Learned estimates of DFT results for possibly hypothetical materials:

Be8Cd3Po10Se (space group F-43m), temperature: 300
functional: ML-r²SCAN
mean lattice thermal conductivity with one isotope of each element at 300 K by the Boltzmann equation in r2SCAN: 6.5 W/(m K)

triclinic AlCdSbS (space group P-1, #2), temperature: 300
functional: ML-r²SCAN
mean lattice thermal conductivity with one isotope of each element at 300 K by the Boltzmann equation in r2SCAN: 5.4 W/(m K)

SrLaCo2Ir2O12 (space group P212121), at 300 K
functional: ML-r²SCAN+U
isotopically pure lattice thermal conductivity: 2.71 W/(m K)

RbGaS2 (space group C2/c), at 300 K
functional: ML-r²SCAN+rVV10
isotopically pure lattice thermal conductivity: 1.65 W/(m K)

YCr3(BO3)4 (space group R32), at 300 K
functional: ML-r²SCAN+U
isotopically pure lattice thermal conductivity: 8.1 W/(m K)

LiZn2CoMn2O8 (space group Cmc21), at 300 K
functional: ML-r²SCAN+U
isotopically pure lattice thermal conductivity: 16.3 W/(m K)

orthorhombic CaCs$_2$Te$_2$ (space group Ibam, #72)
functional: ML-r²SCAN+rVV10
mean lattice thermal conductivity with one isotope of each element at 300 K by the Boltzmann equation in r2SCAN: 0.57 W/(m K)

rhombohedral Au$_6$TeO$_{12}$ (space group R-3, #148), T/K = 300
functional: ML-r²SCAN
isotopically pure lattice thermal conductivity: 6.5 W/(m K)

LiAl2AgGeTe4Se (space group I-4)
functional: ML-r²SCAN
mean lattice thermal conductivity with one isotope of each element at 300 K by the Boltzmann equation in r2SCAN: 1.80 W/(m K)

trigonal Al$_2$TeS$_2$ (space group P3m1, #156), temperature: 300
functional: ML-r²SCAN+rVV10
mean lattice thermal conductivity with one isotope of each element at 300 K by the Boltzmann equation in r2SCAN: 6.1 W/(m K)

monoclinic Sr$_2$AsP$_7$O$_{14}$ (space group C2, #5)
functional: ML-r²SCAN+rVV10
mean lattice thermal conductivity with one isotope of each element at 300 K by the Boltzmann equation in r2SCAN: 1.17 W/(m K)

orthorhombic AlZnAsSe (space group Imm2, #44)
functional: ML-r²SCAN+rVV10
mean lattice thermal conductivity with one isotope of each element at 300 K by the Boltzmann equation in r2SCAN: 16.3 W/(m K)